Surrogate-model predictions

WC(11-20) on top of Ba4Sb2O(101); ML-estimated r²SCAN+rVV10 (remark: this method failed a lab check: work of separation); W_sep 1.84 J/m^2
Ti2GaC(0001) on top of Hf5Si3(10-10); ML-estimated r²SCAN+rVV10; W_sep 4.27 J/m^2
ScF3(110) on top of LiI(100); ML-estimated r²SCAN+rVV10; W_sep 0.51 J/m^2
CaCl2(100) on top of RbDyS2(11-20); ML-estimated r²SCAN+rVV10; W_sep 0.57 J/m^2